# Approximate values from a learned model for possibly hypothetical materials (not calculations)

ML-r2SCAN predicts that glassy Mo0.85Si0.15 (remark: a learned potential made the glass; the modulus is about 15% above a fully relaxed glass's) has a modulus of elasticity of 190 GPa.
ML-r²SCAN+rVV10 predicts that amorphous Zr86C14 at 2.414 g/cm³ (remark: a learned potential made the glass) has a modulus of elasticity of 91 GPa.
ML-r²SCAN+rVV10 gives amorphous Zn62Si34B4 oxynitride with 42% N (remark: a learned potential made the glass) a modulus of elasticity of 112 GPa.
ML-r²SCAN+rVV10 gives Zr0.84Bi0.08Pb0.08Ox glass (remark: a learned potential made the glass) a modulus of elasticity of 117 GPa.
ML-r²SCAN+rVV10 predicts that Hf0.59Y0.24Bi0.17O1.79 glass (remark: a learned potential made the glass) has a modulus of elasticity of 116 GPa.
ML-r2SCAN gives amorphous W76Co10Mo14 (remark: a learned potential made the glass; the modulus is about 15% above a fully relaxed glass's) a modulus of elasticity of 214 GPa.
ML-r²SCAN+rVV10 gives Ge0.35Se0.29S0.25Te0.11 glass (remark: a learned potential made the glass) a modulus of elasticity of 19.5 GPa.
ML-r2SCAN predicts that glassy Zr0.58Ca0.36Ta0.06 (remark: a learned potential made the glass; the modulus is about 15% above a fully relaxed glass's) has a modulus of elasticity of 35.5 GPa.
ML-r²SCAN+rVV10 gives amorphous C55B24Y21 oxide (remark: a learned potential made the glass) a modulus of elasticity of 56 GPa.
ML-r²SCAN+rVV10 predicts that Si0.59In0.2B0.21O1.79 glass (remark: a learned potential made the glass) has a modulus of elasticity of 58 GPa.
ML-r²SCAN+rVV10 gives amorphous B91Au9 oxide (remark: a learned potential made the glass) a modulus of elasticity of 33.9 GPa.
ML-r²SCAN+rVV10 predicts that Zn0.65Te0.24W0.11O1.46 glass (remark: a learned potential made the glass) has a modulus of elasticity of 63 GPa.